Tm2Sn2O7 (thulium stannate) (Cmcm) was studied in ML-r2SCAN meta-GGA, where its longitudinal sound speed equals 6.21 km/s.

La2MnAgZn (P21/m) was studied in ML-r2SCAN meta-GGA, where its longitudinal sound speed equals 3.15 km/s.

Within ML-r2SCAN meta-GGA, Ba5C5Pd (Cmmm) is found to have a longitudinal sound speed of 3.42 km/s.

LiLu3Na2O24W6 (P-1) was studied in ML-r2SCAN+U, where its longitudinal sound speed equals 4.24 km/s.

Within ML-r2SCAN meta-GGA, CuInO8RhW (C2/c) is found to have a longitudinal sound speed of 5.82 km/s.

BaMg4B6S14 (C2/m) was studied in ML-r2SCAN meta-GGA, where its longitudinal sound speed equals 5.47 km/s.

Cd3Cu6La2O13Sr (Cm) was studied in ML-r2SCAN meta-GGA, where its longitudinal sound speed equals 5.23 km/s.

Within ML-r2SCAN meta-GGA, Cu3InZr2 (P4/mmm) is found to have a longitudinal sound speed of 4.71 km/s.

Within ML-r2SCAN+rVV10, AuPd2Sb (Cmcm) is found to have a longitudinal sound speed of 3.66 km/s.

Sr3Mg2Cu2Se4 (P21/c) was studied in ML-r2SCAN meta-GGA, where its longitudinal sound speed equals 4.28 km/s.

Ir2Mg2PdSnY3 (Amm2) was studied in ML-r2SCAN meta-GGA, where its longitudinal sound speed equals 4.24 km/s.

Within ML-r2SCAN meta-GGA, Co3InTe2 (I4/mmm) is found to have a longitudinal sound speed of 3.65 km/s.

Within ML-r2SCAN+rVV10, YSb (Fm-3m) is found to have a longitudinal sound speed of 4.51 km/s.

Within ML-r2SCAN meta-GGA, Hf6Ir7Al16 (Fm-3m) is found to have a longitudinal sound speed of 5.32 km/s.

Within ML-r2SCAN+rVV10, Ag3Ga8InSe14 (Cm) is found to have a longitudinal sound speed of 3.47 km/s.

Within ML-r2SCAN meta-GGA, BCr2W (Imma) is found to have a longitudinal sound speed of 6.81 km/s.